Machine-learning estimates, not calculations

At the estimated r2SCAN+rVV10 level, the hexagonal NbN (10-10)/cubic YZn (110) interface shows an interfacial work of separation of 2.93 J/m^2.
At the estimated r2SCAN+rVV10 level, Fm-3m Pt(100) on P42/ncm AuI(001) (remark: this method failed a lab check: work of separation) shows an interfacial work of separation of 0.89 J/m^2.
At the estimated r2SCAN+rVV10 level, the M-LiTa3O8 (110)/trigonal SiO2 (10-10) interface shows an interfacial work of separation of 1.81 J/m^2.
According to estimated r2SCAN+rVV10, P42/mnm CrO2(100) on P42/mnm TiO2(100) (remark: this method failed a lab check: work of separation) has an interfacial work of separation of 2.52 J/m^2.
According to estimated r2SCAN+rVV10, the cubic YPt3 (110)/monoclinic TaSe3 (001) interface has an interfacial work of separation of 2.07 J/m^2.
According to estimated r2SCAN+rVV10, the tetragonal Sn (100)/orthorhombic Pd3S (001) interface has an interfacial work of separation of 2.59 J/m^2.
According to estimated r2SCAN+rVV10, Cmcm CaSO4(100) on Fd-3m Ge(111) has an interfacial work of separation of 0.38 J/m^2.
According to estimated r2SCAN+rVV10, the orthorhombic Ni2Ge (001)/hexagonal Pt2Ge (10-10) interface has an interfacial work of separation of 3.48 J/m^2.
At the estimated r2SCAN+rVV10 level, the orthorhombic W2C (101)/A15 Cr3Si (110) interface shows an interfacial work of separation of 5.59 J/m^2.
At the estimated r2SCAN+rVV10 level, the hexagonal La (0001)/hexagonal YGa2 (0001) interface shows an interfacial work of separation of 2.74 J/m^2.
At the estimated r2SCAN+rVV10 level, the pyrite-type PdAs2 (110)/anti-ThCr2Si2-type Gd2BiO2 (103) interface shows an interfacial work of separation of 1.27 J/m^2.
According to estimated r2SCAN+rVV10, the WC-type ZrTe (10-11)/orthorhombic W2C (111) interface has an interfacial work of separation of 3.28 J/m^2.